Estimates for ideal, clean interfaces

formula	functional	remark	ideal work of separation [J m-2]
I4/m Nb5Te4(100) on P-3m1 Li2CeP2(0001)	ML-predicted r2SCAN+rVV10	this method failed a lab check: work of separation	0.23
tetragonal BaHI(001) covered by hexagonal Ru(0001)	ML-predicted r2SCAN+rVV10	this method failed a lab check: work of separation	0.88